Machine-learning estimates, not calculations

formula & theory & remark & work of separation [J/m²] \\
\hline
film of cubic ZnGa2O4(100) on cubic LiCl(100) & ML-r2SCAN+rVV10 & - & 0.78 \\
film of fcc Co(110) on cubic V3Sb(100) & ML-r2SCAN+rVV10 & - & 4.52 \\
film of rhombohedral Y2C(0001) on orthorhombic Cu2GeTe3(101) & ML-r2SCAN+rVV10 & - & 2.21 \\
film of tetragonal Ta2B(001) on orthorhombic In4Se3(010) & ML-r2SCAN+rVV10 & this method failed a lab check: work of separation & 1.9 \\
film of chalcopyrite CaGeN2(110) on rhombohedral BaSnF6(10-10) & ML-r2SCAN+rVV10 & - & 1.33 \\
film of hexagonal Pt2Ge(10-10) on rhombohedral LaCuO3(01-12) & ML-r2SCAN+rVV10 & - & 2.48 \\
film of cubic CeO2(110) on cubic Ge(110) & ML-r2SCAN+rVV10 & - & 1.6 \\
F-43m AlP(110) on Cmcm Ca3VN3(001) & ML-r2SCAN+rVV10 & - & 1.56 \\
film of L10 MnPt(110) on orthorhombic MoO3(100) & ML-r2SCAN+rVV10 & this method failed a lab check: work of separation & 1.7 \\
film of cubic K2Se(110) on rhombohedral SrCeN2(10-14) & ML-r2SCAN+rVV10 & - & 0.67 \\
film of monoclinic Pt6Si5(001) on tetragonal Co2B(110) & ML-r2SCAN+rVV10 & - & 4.86 \\
film of cubic CoAl(100) on hexagonal Nb3S4(10-10) & ML-r2SCAN+rVV10 & - & 2.87 \\
film of C15 LuIr2(100) on cubic Y2Ti2O7(100) & ML-r2SCAN+rVV10 & this method failed a lab check: work of separation & 2.59 \\
Ta(110) on Sr-terminated SrHfO3(010) & ML-r2SCAN+rVV10 & this method failed a lab check: a work of adhesion's change between two substrates & 1.48 \\
film of PuBr3-type DyCl3(010) on rhombohedral Cs2O(0001) & ML-r2SCAN+rVV10 & - & 0.46 \\
film of hexagonal Tc(10-10) on cubic MgPd(111) & ML-r2SCAN+rVV10 & - & 3.31 \\